{"formula": "FeCr3V12Li16O32", "sg": "#2", "xc": "ML-r²SCAN+U", "bulk modulus K [GPa]": 140}